## SnSc2Sb3 (Cmcm), (010) surface
an ML model of the study of adsorption in HSE06+D4 (starting from r2SCAN's structures) results
HSE06+D4 adsorption energy of sulfur: -1.12 eV

## intermetallic SrNiPdZn (R3m, #160), (01-15) surface
ML-DFT (r2SCAN) results
r²SCAN adsorption energy of NH₃: -0.83 eV